Compound, Symmetry, Case, Functional, Remark, Result
Tl4V2S11, P-1, "(001) surface, from the bulk band edges", ML-HSE, -, ionization energy 5.38 eV
"amorphous silicon calcium phosphorus oxynitride (Ca/(Si+Ca+P) = 0.29, P/(Si+Ca+P) = 0.07, N/(N+O) = 0.46)", -, -, ML-r2SCAN+rVV10, a learned potential made the glass, Young's modulus 115 GPa
La3SiNi6B3Pt2, Imma, -, ML-r²SCAN, -, bulk modulus 148 GPa
BaRa₂CePu₂O₉, C2, -, ML-r²SCAN, -, electronic permittivity 4.97
η-Ti₄Ni₂O, -, "O vacancy migration, path: the easiest", ML-r2SCAN on a learned potential's paths, -, migration barrier 3.14 eV
Sc₅GeSb₂Te, Cmmm, -, ML-r2SCAN+rVV10, -, bulk modulus 76 GPa
LaSi on ZnO(0001), -, -, ML-r2SCAN with HSE06 band edges, this method failed a lab check, electron barrier -0.60 eV
amorphous Zr84Ti12Nb4 oxide, -, -, ML-r2SCAN+rVV10, a learned potential made the glass, Young's modulus 137 GPa